A fitted model's guesses for materials that may not exist.

[ML-r2SCAN meta-GGA] Li4AlSbO6 (space group Pnnm, orthorhombic): hole effective mass = 2.75 m_e